Machine-learning estimates, not calculations

{"compound": "hexagonal Ta3AlC2(0001)/cubic TaIr3(111)", "method": "ML-estimated r2SCAN+rVV10", "work of separation [J/m²]": 5.8}
{"compound": "cubic ZnSe2(100)/cubic CaS(100)", "method": "ML-estimated r2SCAN+rVV10", "work of separation [J/m²]": 0.4}
{"compound": "C2/m TaAs2(10-1) on Pnma Ni3B(010)", "method": "ML-estimated r2SCAN+rVV10", "work of separation [J/m²]": 3.4}
{"compound": "trigonal MgCl2(0001)/rhombohedral GaF3(0001)", "method": "ML-estimated r2SCAN+rVV10", "work of separation [J/m²]": 0.2}
{"compound": "tetragonal MoSi2(001)/fcc Cu(111)", "method": "ML-estimated r2SCAN+rVV10", "work of separation [J/m²]": 3.4}
{"compound": "L12 VIr3(100)/tetragonal TaMoN(001)", "method": "ML-estimated r2SCAN+rVV10", "work of separation [J/m²]": 3.3}
{"compound": "monoclinic Al2O3(100)/rhombohedral TlErS2(0001)", "method": "ML-estimated r2SCAN+rVV10", "work of separation [J/m²]": 0.2}
{"compound": "cubic HfN(100)/rhombohedral LaCuO2(01-12)", "method": "ML-estimated r2SCAN+rVV10", "remark": "this method failed a lab check: work of separation", "work of separation [J/m²]": 1.5}
{"compound": "Sc(0001)/tetragonal zirconia-type HfO2(001)", "method": "ML-estimated r2SCAN+rVV10", "remark": "this method failed a lab check: a work of adhesion's change between two substrates", "work of separation [J/m²]": 2.5}
{"compound": "P4/mmm CoPt(001) on I4/mcm CuAl2(211)", "method": "ML-estimated r2SCAN+rVV10", "work of separation [J/m²]": 4.6}
{"compound": "cubic Mo3Ge(110)/NiAs-type RhTe(10-10)", "method": "ML-estimated r2SCAN+rVV10", "work of separation [J/m²]": 3.1}
{"compound": "hexagonal Mo2GaC(10-12)/orthorhombic Nb5B6(010)", "method": "ML-estimated r2SCAN+rVV10", "work of separation [J/m²]": 4.2}
{"compound": "rock-salt TbTe(100)/orthorhombic InGaN2(110) [wurtzite (10-10)]", "method": "ML-estimated r2SCAN+rVV10", "remark": "this method failed a lab check: work of separation", "work of separation [J/m²]": 1.4}
{"compound": "anti-ThCr2Si2-type La2BiO2(101)/TiSi2(111) (Fddd)", "method": "ML-estimated r2SCAN+rVV10", "work of separation [J/m²]": 1.2}
{"compound": "cubic CoSi2(111)/tetragonal MnF2(100)", "method": "ML-estimated r2SCAN+rVV10", "remark": "this method failed a lab check: work of separation", "work of separation [J/m²]": 0.8}
{"compound": "Pnma Fe3C(010) on Cmcm InPO4(010)", "method": "ML-estimated r2SCAN+rVV10", "remark": "this method failed a lab check: work of separation", "work of separation [J/m²]": 1.9}